Estimated by a model fitted to DFT

[ML-predicted r²SCAN+rVV10] ThOTe(001) with a ZrRu(100) overlayer (remark: this method failed a lab check: work of separation): work of separation = 1.66 J/m²
[ML-predicted r²SCAN+rVV10] CaO(100) with a Pt2Te3(0001) overlayer (remark: this method failed a lab check: work of separation): work of separation = 0.4 J/m²
[ML-predicted r²SCAN+rVV10] BiO2(111) with a TiRe(111) overlayer (remark: this method failed a lab check: work of separation): work of separation = 6.83 J/m²
[ML-predicted r²SCAN+rVV10] P63/mmc Ta3AlC2(0001) on I4/mmm Sm2O2Te(103) (remark: this method failed a lab check: work of separation): work of separation = 2.22 J/m²
[ML-predicted r²SCAN+rVV10] Ta2C(01-11) with a bcc W(100) overlayer: work of separation = 5.49 J/m²
[ML-predicted r²SCAN+rVV10] Pm-3m ScPt(110) on R-3m CsICl2(10-11) (remark: this method failed a lab check: work of separation): work of separation = 2.13 J/m²
[ML-predicted r²SCAN+rVV10] Fm-3m Rh(100) on Pnma Ba3GeO(010) (remark: this method failed a lab check: work of separation): work of separation = 1.75 J/m²
[ML-predicted r²SCAN+rVV10] Rh(001)/NiSi2(111) (fluorite type) stack (remark: this method has passed no lab check, and failed one on pairs that react): work of separation = 4.68 J/m²